Estimated by a model fitted to DFT

Ag(110)/Cr(111) / estimated r²SCAN+rVV10 / interfacial work of separation 2.65 J m⁻²
FeAl3Si2(001)/NiAl(110) / estimated r²SCAN+rVV10 / interfacial work of separation 2.67 J m⁻²
hexagonal La(0001)/Ni3Si(111) / estimated r²SCAN+rVV10 / interfacial work of separation 3.2 J m⁻²
P4/mmm MnIr(112) on Pbcn Mo2C(010) / estimated r²SCAN+rVV10 / interfacial work of separation 4.31 J m⁻²
I4/mmm MoSi2(101) on I4/mmm HfH2(101) / estimated r²SCAN+rVV10 / interfacial work of separation 2.91 J m⁻²
Zr3Al3C5(0001)/WSe2(0001) / estimated r²SCAN+rVV10 (remark: this method failed a lab check: work of separation) / interfacial work of separation 1.34 J m⁻²
interface between Ca(001) and Sn-terminated SrSnO3(010) / estimated r²SCAN+rVV10 (remark: this method failed a lab check: a work of adhesion's change between two substrates) / interfacial work of separation 3.26 J m⁻²
SrHg(111)/Fe(110) / estimated r²SCAN+rVV10 / interfacial work of separation 2.19 J m⁻²
Pmmn CuTe(001) on R-3m RbHoS2(10-11) / estimated r²SCAN+rVV10 (remark: this method failed a lab check: work of separation) / interfacial work of separation 0.22 J m⁻²
SrN2O6(100)/GdGaO3(100) / estimated r²SCAN+rVV10 / interfacial work of separation 0.98 J m⁻²
Mo3Te4(10-11)/Al(111) / estimated r²SCAN+rVV10 / interfacial work of separation 0.95 J m⁻²
RuIn3(101)/Ca4Bi2O(001) / estimated r²SCAN+rVV10 / interfacial work of separation 0.97 J m⁻²
Y3Ge4(001)/Co2Al9(101) / estimated r²SCAN+rVV10 / interfacial work of separation 2.22 J m⁻²
AlPO4(0001)/PdF4(100) / estimated r²SCAN+rVV10 / interfacial work of separation 1.25 J m⁻²
Fm-3m Rb2PbCl6(110) on Fd-3m MgSc2S4(110) / estimated r²SCAN+rVV10 / interfacial work of separation 0.69 J m⁻²
Pm-3m SrTl(111) on I41/amd LuPO4(100) / estimated r²SCAN+rVV10 (remark: this method failed a lab check: work of separation) / interfacial work of separation 0.85 J m⁻²
Cs2O(0001)/NaBiO3(0001) / estimated r²SCAN+rVV10 / interfacial work of separation 0.76 J m⁻²
UO3(100)/cubic C(100) / estimated r²SCAN+rVV10 / interfacial work of separation 2.64 J m⁻²
Sb2Te(0001)/TaGe2(0001) / estimated r²SCAN+rVV10 / interfacial work of separation 1.13 J m⁻²
SiTe2(10-10)/Zn2V2O7(110) / estimated r²SCAN+rVV10 (remark: this method failed a lab check: work of separation) / interfacial work of separation 0.34 J m⁻²
Mg(10-10)/AgAlSe2(103) / estimated r²SCAN+rVV10 (remark: this method failed a lab check: work of separation) / interfacial work of separation 1.17 J m⁻²
Cmcm ScGe(010) on Fd-3m HfMo2(110) / estimated r²SCAN+rVV10 / interfacial work of separation 3.01 J m⁻²
R-3m Bi(01-12) on Fd-3m HfMo2(110) / estimated r²SCAN+rVV10 / interfacial work of separation 2.98 J m⁻²
SnSe2(0001)/CaZnF4(112) / estimated r²SCAN+rVV10 / interfacial work of separation 0.3 J m⁻²